# A fitted model's guesses for possibly hypothetical materials (not calculations)

We ran ML-r²SCAN+rVV10 on Au2HgGeTe3S in Cm, No. 8 and found that its cohesive energy is 2.90 eV/atom.
We ran ML-DFT (r2SCAN) on Ga3ScZn10O16 in P2/m, No. 10 and found that its cohesive energy is 4.32 eV/atom.
We ran ML-DFT (r2SCAN) on In3Nb2Ti4O3 in C2/c, No. 15 and found that its cohesive energy is 5.37 eV/atom.
We ran ML-DFT (r2SCAN) on PdIn7Li4 in P4mm, No. 99 and found that its cohesive energy is 2.58 eV/atom.
When CuFeLa in C2/m, No. 12 is calculated with ML-DFT (r2SCAN), the cohesive energy is 4.14 eV/atom.
We ran ML-DFT (r2SCAN) on Pt7AgCa2 in P-4m2, No. 115 and found that its cohesive energy is 5.24 eV/atom.
When ScNaCs2Sb2 in Ibam, No. 72 is calculated with ML-r²SCAN+rVV10, the cohesive energy is 2.91 eV/atom.
We ran ML-DFT (r2SCAN) on IrMnBaP2 in I-4m2, No. 119 and found that its cohesive energy is 4.79 eV/atom.
When CoMn3Se6 in R3, No. 146 is calculated with ML-DFT (r2SCAN), the cohesive energy is 3.54 eV/atom.
When Ag5HfY6 in Immm, No. 71 is calculated with ML-DFT (r2SCAN), the cohesive energy is 3.97 eV/atom.
When Sc2H3Yb3O9 in P63/m, No. 176 is calculated with ML-DFT (r2SCAN), the cohesive energy is 5.62 eV/atom.
We ran ML-r²SCAN+rVV10 on SnCs2Se2 in Immm, No. 71 and found that its cohesive energy is 3.16 eV/atom.
We ran ML-DFT (r2SCAN) on Nd2Te3O12 in C2/c and found that its cohesive energy is 4.74 eV/atom.
We ran ML-DFT (r2SCAN) on Bi2InZn3F15 in P-1, No. 2 and found that its cohesive energy is 3.75 eV/atom.
We ran ML-DFT (r2SCAN) on CoPr2C in Cmcm, No. 63 and found that its cohesive energy is 5.15 eV/atom.
When Ba3Y5ZrIr3 in Immm is calculated with ML-DFT (r2SCAN), the cohesive energy is 4.88 eV/atom.